Estimated by a model fitted to DFT

{"compound": "Pm-3m MgAu(110) on Pm-3m LaPb3(110)", "method": "estimated r2SCAN+rVV10", "work of separation [J/m2]": 1.33}